Calculated results with some random noise added

approximate HSE06 gives substitutional Te on the Si sublattice next to a H interstitial in diamond cubic Si in Fd-3m a Fermi-level-dependent binding energy at the conduction band's bottom of 1.56 eV. approximate HSE06 gives a Si atom occupying an Y site next to substitutional Si on the Y sublattice in bixbyite Y2O3 (remark: the host may rearrange around Si_Y–Si_Y(+4)) an energy of the +4/+3 transition above the valence band top of 0.06 eV.